Calculated results with some random noise added

wurtzite gallium mononitride (No. 186), pair made of a Zn-for-Ga substitution and an O-for-N substitution by approximate hybrid DFT (HSE06) -> pair binding energy (p-type limit, EF = Ev, positive = bound) 0.77 eV